Estimates, from a fitted model

Columns: ML-estimated rigidity [GPa]; ML-estimated Debye temperature θ_D [K]; ML-estimated melting point [K]
Al1 As2 Cs2 Na1: 12.2 180 1046
Mg₂.₉₇Zn₀.₀₃Sb₀.₉₉₅Bi₀.₉₉₅Te₀.₀₁: 14.9 200 1119
Mo₀.₂Rh₀.₈: 135 450 2080
Al2 Ge3 Mg3 O12: 85 660 1897
Ga0.8B0.2N: 128 680 1933
Ca1 Mn2: 32.7 330 1289
Co1 Ni1 V1: 88 480 1489
Ag1 Ga3 K2 Te6: 12.2 160 945